Predictions of a model fitted to DFT for possibly hypothetical materials (not simulated directly).

amorphous Ge0.8Si0.2O1.71P0.19 on Si; ML-r2SCAN with hybrid band edges (remark: a learned potential made the glass; this method failed a lab check); electron barrier 1.7 eV
intermetallic Pd₂HfGa in Fm3̄m, cubic; ML-r2SCAN; estimated band gap 0.0 eV
K₀.₅Na₀.₅Ta₀.₇₅Sb₀.₂₅O₃/La₀.₅Bi₀.₅AlO₃ heterojunction, (001) orientation, at the in-plane lattice constant of SrTiO₃; an ML model of a dielectric-dependent hybrid+SOC (remark: this method failed a lab check); electron barrier from the first layer into the second 0.4 eV
copper indium titanium selenide CuInTi₄Se₈ in F4̄3m, cubic, neutral Cu vacancy (VCu), Cu-rich growth conditions; ML-r2SCAN; defect formation energy 0.3 eV
Gd6CoTe2 in P-62m; ML-r2SCAN; estimated band gap 0.0 eV
monolayer WSe2 on TiSe2; ML-r2SCAN+rVV10 with HSE06 band edges (remark: this method failed a lab check); electron barrier 1.8 eV
Te₈O₂Br₃(001) surface in C2/m, monoclinic; ML-r2SCAN; surface energy 0.1 J/m²
InGaAs (In fraction 0.4375)/AlAsSb (Sb fraction 0.875) heterojunction, (001) orientation, at the in-plane lattice constant of GaSb; ML-HSE06+SOC (remark: this method failed a lab check); electron barrier from the first layer into the second 1.3 eV